According to ML-HSE06, H$_{31}$C$_{32}$SCl$_{3}$O$_{6}$ in Pnnm has an optical refractive index of 1.68.
According to ML-optB86b-vdW, MoPbS5 in P-31c has a net magnetic moment μ of 0.000 μB/atom.
According to ML-r2SCAN, PdLaSiB$_{2}$ in F222 has an optical reflectivity R at 450 nm of 44.7 %.
According to ML-r²SCAN+rVV10, HoSCl in Pm (calculated at 300 K) has a heat-capacity-weighted mean anharmonic linewidth relative to frequency (%) of 2.18.